# Output of a DFT surrogate for real and hypothetical materials (not calculations)

When SiSr (110) (space group Pm3̄m, #221) is calculated with an ML model of the study of adsorption in HSE06 (starting from r²SCAN+rVV10's structures), the adsorption energy of S by HSE06 is -2.26 eV. When a (0001)-oriented surface of iridium molybdenum carbide (Ir₂Mo₂C) (space group P3̄m1, #164) is calculated with an ML model of the study of adsorption in HSE06 (starting from r²SCAN's structures), the adsorption energy of O by HSE06 is 1.04 eV. When intermetallic Ag₈Cd (301) (space group I4/mmm, #139) is calculated with ML-r2SCAN meta-GGA, the adsorption energy of NH3 by r2SCAN is -0.45 eV. We ran ML-RPBE on Ti₄As₄C₃ (011̄8) (space group R3̄m, #166) and found that its adsorption energy of S by RPBE is -0.97 eV. When Zr₄NS (110) (space group I4₁md, #109) is calculated with an ML model of the study of adsorption in HSE06+D4 (starting from r²SCAN's structures), the adsorption energy of H by HSE06+D4 is -1.33 eV. When a (101)-oriented surface of tantalum silicide (Ta₇Si) (space group P4/mmm, #123) is calculated with an ML model of the study of adsorption in HSE06+D4 (starting from r²SCAN+rVV10's structures), the adsorption energy of CO by HSE06+D4 is -3.27 eV. When ThCO₄ (111) (space group P2/c, #13) is calculated with an ML model of the study of adsorption in HSE06+D4 (starting from r²SCAN's structures), the adsorption energy of H by HSE06+D4 is 1.26 eV. We ran ML-RPBE on a (211)-oriented surface of barium palladium germanide (BaPd₄Ge₂) (space group P4₂/mnm, #136) and found that its adsorption energy of CO by RPBE is -1.18 eV.